Calculated results with some random noise added

crystal; symmetry; system; method; remark; result
polar orthorhombic HfO2; -; Al_Hf substitution next to zirconium on the hafnium site; approximate HSE06; -; reaction energy gain for Al_Hf(0) + Zr_Hf(0) → Al_Hf–Zr_Hf(0) -0.14 eV
theta-Al2O3; C2/m; complex of Mg substituting for Al and N substituting for O; approximate HSE06; "Mg_Al–N_O(+3) has rearranged away from the named sites; the host may rearrange around Mg_Al–N_O(+3)"; binding energy (positive if they attract) (Mg_Al(0) + N_O(+3) → Mg_Al–N_O(+3)) 1.54 eV
4H-SiC; -; Ge_Si substitution paired with a C_i interstitial; approximate HSE06; -; transition level above valence band (-1/-2) 2.65 eV